| formula | symmetry | case | theory | remark | result |
|---|---|---|---|---|---|
| a-As–Se–S (44 at.% As, 23 at.% Se and 33 at.% S) | - | - | an ML model of a learned potential | - | mass per unit volume 3.57 g cm⁻³ |
| β-Al0.75In0.5Ga0.75O3–β-Al1.25Ga0.75O3 heterointerface on a (−201) β-Ga2O3 substrate | - | - | an ML model of a dielectric-dependent hybrid+SOC | this method failed a lab check | electron barrier from β-Al0.75In0.5Ga0.75O3 into β-Al1.25Ga0.75O3 0.83 eV |
| a-Ge–Te–Se (29 at.% Ge, 21 at.% Te and 50 at.% Se) | - | - | ML-r²SCAN+rVV10 | a learned potential made the glass | Young's modulus 16.4 GPa |
| GaHf3N2 | P63/mmc | neutral hafnium vacancy, Hf-rich | ML-r²SCAN | - | formation energy 2.71 eV |
| palladium | - | W in dilute solid solution | ML-r²SCAN | - | heat of solution with respect to the pure elemental solute -0.84 eV |
| Ca11Ga7 | Fm-3m | - | ML-GGA-PBEsol | - | bulk resistivity at room temperature 137 μΩ-cm |
| a-(Hf0.89Zr0.11)O2 | - | - | ML-r²SCAN+rVV10 | a learned potential made the glass | E_form -3.73 eV/atom |
| InOBr in bilayer form | - | - | ML-r²SCAN+rVV10 | this method failed a lab check | work of separation W_sep 0.214 J/m^2 |
| 4H-SiC channel with a Ti0.9Sn0.1O2 dielectric | - | - | ML-r²SCAN with hybrid band edges | a learned potential made the glass; this method failed a lab check | electron barrier height -0.37 eV |
| amorphous Si65Al20Sc11Ti4 oxide | - | - | ML-r²SCAN | a learned potential made the glass | predicted band gap including tail states 3.67 eV |
| Y3Fe | Cmcm | (0 1 0) slab | ML-r²SCAN | - | surface energy 0.89 J/m^2 |
| CdS0.875Te0.125–AlSb heterointerface on a (110) GaSb substrate | - | - | ML-HSE06+SOC | this method failed a lab check | electron barrier from CdS0.875Te0.125 into AlSb 1.28 eV |
| Sr2(O2)Cl2 | R-3 | (11-23) slab | ML-r²SCAN+rVV10 | - | surface energy 0.39 J/m^2 |
| La3O | R-3c | - | ML-r²SCAN+rVV10 | - | predicted energy band gap 0.00 eV |
| CaTlFeWO6 | Cm | - | ML-r²SCAN+U | - | ΔH_f -2.14 eV/atom |
| CdMg3Se4 | P-4m2 | Se on Cd's site | ML-r²SCAN+rVV10 with HSE06 band edges | further charges may be stable | (0/+1) level relative to the valence band maximum 0.78 eV |
| HfNi3Zn9 | C2/m | - | ML-r²SCAN | - | shear modulus of elasticity 60 GPa |
| ordered BeTe0.75Se0.25 | P-43m | copper in an interstitial position | an ML model of the study of a defect (r²SCAN+rVV10, against HSE06's band edges) | further charges may be stable | defect formation energy at mid-gap under the most favorable growth conditions 1.94 eV |
| CuBSe2(101)/Te3SeO8(001) junction | - | - | ML-r²SCAN+rVV10 with HSE06 band edges | - | hole barrier from CuBSe2 into Te3SeO8 2.35 eV |
| AlAs0.4375P0.5625/Al0.5Ga0.5As0.5625Sb0.4375 on In0.375Ga0.625P(001) | - | - | ML-HSE06+SOC | this method failed a lab check | electron barrier from AlAs0.4375P0.5625 into Al0.5Ga0.5As0.5625Sb0.4375 0.36 eV |
| Ru2As4S9F2 | C2/m | - | ML-HSE06+D3 | - | predicted energy band gap 1.60 eV |
| NbN(001) covered by Zn(0001) | - | - | ML-r²SCAN+rVV10 | this method failed a lab check | W_sep 1.29 J/m^2 |
| In0.625Al0.375As–In0.9375Ga0.0625P heterointerface on a (110) GaP0.25Sb0.75 substrate | - | - | ML-HSE06+SOC | this method failed a lab check | hole barrier from In0.625Al0.375As into In0.9375Ga0.0625P 0.22 eV |
| In2FeF5 | Imm2 | - | ML-r²SCAN | - | electron effective mass 5.0 mₑ |